Output of a DFT surrogate for real and hypothetical materials:

We ran ML-r2SCAN+rVV10 with HSE06 band edges on ThS2(001) covered by Au(111), lattice match 2 (remark: this method failed a lab check) and found that its barrier height Φ_Bn is 0.56 eV.
We ran ML-r2SCAN+rVV10 with HSE06 band edges on BAs(100) covered by Ru(10-10) (remark: this method failed a lab check) and found that its barrier height Φ_Bn is 1.39 eV.
We ran ML-r2SCAN+rVV10 with HSE06 band edges on P63/mmc Hf(10-10) on Pm-3m PbTiO3(100) (remark: this method failed a lab check) and found that its barrier height Φ_Bn is 0.10 eV.
We ran ML-r2SCAN+rVV10 with HSE06 band edges on LaOS(111) covered by Au(110), lattice match 2 (remark: this method failed a lab check) and found that its barrier height Φ_Bn is 1.81 eV.